Surrogate-model predictions

Calculations on a complex of Li replacing an In atom and Zn on the In site in bixbyite In2O3 with estimated HSE06 (remark: shallow levels aren't counted) yield a -1/-2 level relative to the VBM of 1.78 eV.
With surrogate HSE06, we obtain for Cl replacing an O atom paired with Re in place of one Zr atom in monoclinic ZrO2 (remark: shallow levels aren't counted) a -2/-3 thermodynamic level (from VBM) of 5.18 eV.
Calculations on the In_Si substitutional defect paired with substitutional Te on the N site at nearest-neighbour distance in β-Si3N4 with ML-estimated HSE06 (remark: shallow levels aren't counted) yield a thermodynamic charge transition level (+2/+1) from the valence band of 0.59 eV.
With ML-predicted HSE06, we obtain for Ga on O's site next to Mg on Si's site in α-quartz SiO2 (remark: shallow levels aren't counted) a (-1/-2) level measured from the valence band maximum of 6.33 eV.
Calculations on the Ag_Ga-P_O pair in β-Ga2O3 with ML-HSE06 (remark: shallow levels aren't counted) yield a transition level above valence band (-1/-2) of 3.39 eV.
With ML-predicted HSE06, we obtain for an extra Cr atom between lattice sites in the first coordination shell of one F atom in place of a host Si atom in 3C-SiC (remark: shallow levels aren't counted) a transition level above valence band (+2/+1) of 0.77 eV.
With ML-estimated HSE06, we obtain for the nearest-neighbour configuration of Mn at a site normally held by Al and Y substituting for Al in α-Al2O3 (remark: shallow levels aren't counted) a transition level above valence band (+1/0) of 2.22 eV.
With ML-HSE06, we obtain for one Al atom in place of a host Ga atom as a nearest neighbour of interstitial Cl in alpha-GaN (remark: shallow levels aren't counted) a ε(+1/0) referenced to the valence band edge of 2.37 eV.
Calculations on K on Al's site next to La on Al's site in wurtzite AlN with estimated HSE06 (remark: shallow levels aren't counted) yield a ε(-1/-2) − E_V of 2.09 eV.
With surrogate HSE06, we obtain for an extra, interstitial fluorine atom beside manganese at a hafnium site in monoclinic HfO2 in P21/c (remark: shallow levels aren't counted) a transition level for +1/0 relative to the VBM of 0.8 eV.
With estimated HSE06, we obtain for a nearest-neighbor pair of a La vacancy and substitutional Sn on the La sublattice in rhombohedral LaAlO3 (remark: shallow levels aren't counted) a ε(-1/-2) referenced to the valence band edge of 0.74 eV.
Calculations on C at a site normally held by O next to one N atom in place of a host O atom in cubic Y2O3 in Ia-3 with ML-HSE06 (remark: shallow levels aren't counted) yield an energy of the +1/0 transition above the valence band top of 3.79 eV.
With ML-predicted HSE06, we obtain for a nearest-neighbor pair of a Zr atom occupying a Si site and an Al atom occupying a Si site in orthorhombic Si2N2O (remark: shallow levels aren't counted) a thermodynamic -1/-2 level above the valence band of 6.35 eV.
With ML-predicted HSE06, we obtain for Sc on Hf's site next to Ti on Zr's site in HfZrO4 in Pc (an ordered alloy) (remark: shallow levels aren't counted) a ε(-1/-2) referenced to the valence band edge of 3.97 eV.
With surrogate HSE06, we obtain for the 1NN complex of one Pd atom in place of a host Si atom with the Se_Si substitutional defect in silicon (remark: shallow levels aren't counted) a ε(+1/0) − E_V of 0.71 eV.
Calculations on Be in place of one Ge atom paired with Mg on the Ge site in α-quartz GeO2 with ML-HSE06 (remark: shallow levels aren't counted) yield a position of the -2/-3 level above the VBM of 4.17 eV.